Machine-learning estimates for materials that may not exist

- monoclinic GdO₉Ta₃(101) surface (P2₁/m, No. 11): ML-r²SCAN VBM depth below vacuum 7.1 eV
- monoclinic Be₅CdO₆(10-1) surface (C2/m, No. 12): ML-r²SCAN VBM depth below vacuum 5.8 eV
- triclinic B₂F₇Rb(010) surface (P1, No. 1): ML-r2SCAN+rVV10 VBM depth below vacuum 9.7 eV
- tetragonal H₅Na₃Pd(211) surface (P4/mbm, No. 127): ML-r2SCAN+rVV10 VBM depth below vacuum 4.5 eV
- tetragonal CaCdO₂(100) surface (I4₁/amd, No. 141): ML-r²SCAN VBM depth below vacuum 4.4 eV
- trigonal NiO₆TeZr(10-13) surface (P-31c, No. 163): ML-r2SCAN+U VBM depth below vacuum 7.0 eV
- monoclinic AlLaN₂(100) surface (P2₁/c, No. 14): ML-r²SCAN VBM depth below vacuum 2.4 eV
- orthorhombic CsLuO₆Te₂(101) surface (Pnma, No. 62): ML-r2SCAN+rVV10 VBM depth below vacuum 5.1 eV
- monoclinic BaGe₂HfO₇(10-1) surface (C2, No. 5): ML-r²SCAN VBM depth below vacuum 6.6 eV
- rhombohedral AlMgNS(11-20) surface (R3m, No. 160): ML-r2SCAN+rVV10 VBM depth below vacuum 5.7 eV
- monoclinic GaGe₂LiP₄(010) surface (Pc, No. 7): ML-r²SCAN VBM depth below vacuum 5.3 eV
- Sr2Pb3S8 (C2/m), (100) surface: ML-r²SCAN VBM depth below vacuum 4.8 eV
- triclinic AlCs₈Ge₁₆Sn(1-20) surface (P-1, No. 2): ML-r²SCAN VBM depth below vacuum 2.7 eV
- monoclinic K₂Te₅(110) surface (C2/m, No. 12): ML-r2SCAN+rVV10 VBM depth below vacuum 3.8 eV
- orthorhombic AlAuO₆W(100) surface (Pbcm, No. 57): ML-r²SCAN VBM depth below vacuum 7.7 eV
- AgAlTi2O6 (R-3), (0001) surface: ML-r²SCAN VBM depth below vacuum 5.3 eV
- monoclinic H₁₀N₁₂(001) surface (P2₁/c, No. 14): ML-r2SCAN+rVV10 VBM depth below vacuum 6.3 eV
- TiO2 (Pm-3m), (111) surface: ML-r2SCAN+rVV10 VBM depth below vacuum 7.6 eV
- orthorhombic Mg₃O₂S(100) surface (Pmm2, No. 25): ML-r²SCAN VBM depth below vacuum 5.2 eV
- Li3Mg2SbS6 (C2/m), (001) surface: ML-r²SCAN VBM depth below vacuum 4.9 eV
- tetragonal BeCu₂Se₄Si(102) surface (I-42m, No. 121): ML-r²SCAN VBM depth below vacuum 5.2 eV
- orthorhombic NaRbS₄W(110) surface (Pbcn, No. 60): ML-r2SCAN+rVV10 VBM depth below vacuum 5.6 eV
- monoclinic C₂S₆Zn₂(001) surface (C2/m, No. 12): ML-r²SCAN VBM depth below vacuum 6.1 eV
- rhombohedral AsInTeZn(0001) surface (R3m, No. 160): ML-r2SCAN+rVV10 VBM depth below vacuum 5.3 eV